Machine-learning estimates, not calculations

ML-predicted r2SCAN+rVV10 predicts that rhombohedral NaLuS2 (10-14) with a tetragonal V3B2 (110) overlayer (remark: this method failed a lab check: work of separation) has a work of separation of 1.74 J m-2.
ML-predicted r2SCAN+rVV10 predicts that D03 LaMg3 (111) with a cubic Cu3Au (110) overlayer has a work of separation of 2.92 J m-2.
ML-predicted r2SCAN+rVV10 predicts that cubic CaO (100) with an orthorhombic InPO4 (010) overlayer has a work of separation of 0.72 J m-2.
ML-predicted r2SCAN+rVV10 predicts that monoclinic InTaO4 (110) with a body-centered cubic W (110) overlayer (remark: this method failed a lab check: work of separation) has a work of separation of 1.93 J m-2.
ML-predicted r2SCAN+rVV10 predicts that orthorhombic ThS2 (001) with a monoclinic PbTi3O7 (001) overlayer has a work of separation of 1.18 J m-2.
ML-predicted r2SCAN+rVV10 gives orthorhombic MgTe2O5 (010) with a rhombohedral PdCoO2 (01-12) overlayer (remark: this method failed a lab check: work of separation) a work of separation of 1.32 J m-2.
ML-predicted r2SCAN+rVV10 predicts that orthorhombic In4Se3 (010) with an orthorhombic Sr3Sn2O7 (100) overlayer has a work of separation of 0.45 J m-2.
ML-predicted r2SCAN+rVV10 predicts that cubic LuPd (110) with a rhombohedral Ni3Se2 (01-12) overlayer has a work of separation of 2.06 J m-2.
ML-predicted r2SCAN+rVV10 predicts that cubic BaF2 (111) with a hexagonal Pt2Si3 (0001) overlayer (remark: this method failed a lab check: work of separation) has a work of separation of 0.73 J m-2.
ML-predicted r2SCAN+rVV10 predicts that trigonal La2O3 (0001) with a D03 LaMg3 (111) overlayer (remark: this method failed a lab check: work of separation) has a work of separation of 0.95 J m-2.
ML-predicted r2SCAN+rVV10 predicts that Fm-3m ZrO2(110) on Fm-3m KI(110) has a work of separation of 0.46 J m-2.
ML-predicted r2SCAN+rVV10 predicts that Pm-3m RuAl(111) on P63/mmc WS2(0001) (remark: this method failed a lab check: work of separation) has a work of separation of 1.38 J m-2.